Machine-learning estimates, not calculations

{"compound": "Im-3m Li(100) covered by Pm-3m LaCd(110)", "method": "ML-predicted r2SCAN+rVV10", "interfacial work of separation [J m⁻²]": 1.19}
{"compound": "I4/mmm OsAl2(110) covered by R-3m KYS2(0001)", "method": "ML-predicted r2SCAN+rVV10", "interfacial work of separation [J m⁻²]": 0.44}
{"compound": "F-43m AlP(111)A covered by R-3m NaHoS2(0001)", "method": "ML-predicted r2SCAN+rVV10", "interfacial work of separation [J m⁻²]": 0.83}
{"compound": "F-43m ZnS(100) covered by Pm-3m HfRu(110)", "method": "ML-predicted r2SCAN+rVV10", "remark": "this method failed a lab check: work of separation", "interfacial work of separation [J m⁻²]": 2.31}
{"compound": "Im-3m Cr(110) on Cmcm Fe3Al2Si4(021)", "method": "ML-predicted r2SCAN+rVV10", "interfacial work of separation [J m⁻²]": 4.1}
{"compound": "Fm-3m LaP(100) covered by I41/amd ThSiO4(110)", "method": "ML-predicted r2SCAN+rVV10", "interfacial work of separation [J m⁻²]": 0.76}
{"compound": "Cmcm YGe3(010) covered by Aem2 Ta3S2(010)", "method": "ML-predicted r2SCAN+rVV10", "interfacial work of separation [J m⁻²]": 1.65}
{"compound": "Fm-3m GeTe(100) on P4/nmm NaMgAs(001)", "method": "ML-predicted r2SCAN+rVV10", "interfacial work of separation [J m⁻²]": 0.53}
{"compound": "Pm-3m TaIr3(110) covered by Fm-3m Al(100)", "method": "ML-predicted r2SCAN+rVV10", "interfacial work of separation [J m⁻²]": 5.49}
{"compound": "P-3m1 ThCu2P2(0001) covered by P-6m2 WN(10-10)", "method": "ML-predicted r2SCAN+rVV10", "remark": "this method failed a lab check: work of separation", "interfacial work of separation [J m⁻²]": 1}
{"compound": "F-43m InP(100) on P4/nmm AgLaOS(001)", "method": "ML-predicted r2SCAN+rVV10", "interfacial work of separation [J m⁻²]": 1.87}
{"compound": "P-3c1 Mg4Nb2O9(0001) covered by P63/mmc Zr(0001)", "method": "ML-predicted r2SCAN+rVV10", "remark": "this method failed a lab check: work of separation", "interfacial work of separation [J m⁻²]": 1.45}